ML estimates for real and hypothetical materials.

We ran ML-DFT (r2SCAN) on non-crystalline Mo0.7Nb0.18Co0.12 (remark: a learned potential made the glass; the modulus is about 15% above a fully relaxed glass's) and found that its elastic modulus (E) is 153 GPa. We ran ML-r²SCAN+rVV10 on silicon strontium oxynitride glass (Si0.77Sr0.23O0.708N0.708) (remark: a learned potential made the glass) and found that its elastic modulus (E) is 114 GPa. We ran ML-DFT (r2SCAN) on non-crystalline Ca0.68Zr0.27Co0.05 (remark: a learned potential made the glass; the modulus is about 15% above a fully relaxed glass's) and found that its elastic modulus (E) is 22.0 GPa. We ran ML-r²SCAN+rVV10 on Ti0.5Hf0.32Y0.18O1.91 glass (remark: a learned potential made the glass) and found that its elastic modulus (E) is 130 GPa. When glassy Si0.54Mg0.25Al0.11Y0.1OxNy (N/(N+O) = 0.2) is calculated with ML-r²SCAN+rVV10 (remark: a learned potential made the glass), the elastic modulus (E) is 118 GPa. We ran ML-r²SCAN+rVV10 on amorphous Si91Y5La4 oxynitride with 46% N (remark: a learned potential made the glass) and found that its elastic modulus (E) is 143 GPa. When Al0.61Si0.28Zr0.11O1.7 glass is calculated with ML-r²SCAN+rVV10 (remark: a learned potential made the glass), the elastic modulus (E) is 120 GPa. We ran ML-r²SCAN+rVV10 on hafnium silicon zirconium oxynitride glass (Hf0.65Si0.23Zr0.12O1.085N0.61) (remark: a learned potential made the glass) and found that its elastic modulus (E) is 150 GPa. When Si0.51Ta0.49 glass (1.882 g/cc) is calculated with ML-r²SCAN+rVV10 (remark: a learned potential made the glass), the elastic modulus (E) is 143 GPa. When Zr0.48Sr0.37Si0.15O1.63 glass is calculated with ML-r²SCAN+rVV10 (remark: a learned potential made the glass), the elastic modulus (E) is 85 GPa. We ran ML-r²SCAN+rVV10 on amorphous Zr47Si40Y13 oxide (remark: a learned potential made the glass) and found that its elastic modulus (E) is 101 GPa. We ran ML-r²SCAN+rVV10 on amorphous Zn72La28 oxide (remark: a learned potential made the glass) and found that its elastic modulus (E) is 80 GPa. We ran ML-r²SCAN+rVV10 on Si0.74Ba0.2Al0.06O1.77 glass (remark: a learned potential made the glass) and found that its elastic modulus (E) is 57 GPa. We ran ML-r²SCAN+rVV10 on Si0.52B0.36Te0.12O1.82 glass (remark: a learned potential made the glass) and found that its elastic modulus (E) is 44.0 GPa. We ran ML-r²SCAN+rVV10 on Te0.73P0.27 glass (remark: a learned potential made the glass) and found that its elastic modulus (E) is 19.9 GPa. We ran ML-r²SCAN+rVV10 on silicon barium oxynitride glass (Si0.69Ba0.31O1.449N0.161) (remark: a learned potential made the glass) and found that its elastic modulus (E) is 62 GPa. When Si0.49Ba0.41B0.1O1.54 glass is calculated with ML-r²SCAN+rVV10 (remark: a learned potential made the glass), the elastic modulus (E) is 49.3 GPa. When amorphous Cu49Ta29Zn22 oxide is calculated with ML-r²SCAN+rVV10 (remark: a learned potential made the glass), the elastic modulus (E) is 85 GPa. When Si0.85Li0.15Ox glass is calculated with ML-r²SCAN+rVV10 (remark: a learned potential made the glass), the elastic modulus (E) is 67 GPa. We ran ML-r²SCAN+rVV10 on amorphous Fe52B20Ca17Zr11 oxide (remark: a learned potential made the glass) and found that its elastic modulus (E) is 84 GPa. When amorphous Mg49La31Hf20 oxide is calculated with ML-r²SCAN+rVV10 (remark: a learned potential made the glass), the elastic modulus (E) is 108 GPa. When Mg0.57B0.43O1.21 glass is calculated with ML-r²SCAN+rVV10 (remark: a learned potential made the glass), the elastic modulus (E) is 95 GPa. We ran ML-r²SCAN+rVV10 on amorphous Ga57Te38Se5 (remark: a learned potential made the glass) and found that its elastic modulus (E) is 45.9 GPa. We ran ML-r²SCAN+rVV10 on amorphous Hf88Al12 oxynitride with 79% N (remark: a learned potential made the glass) and found that its elastic modulus (E) is 174 GPa.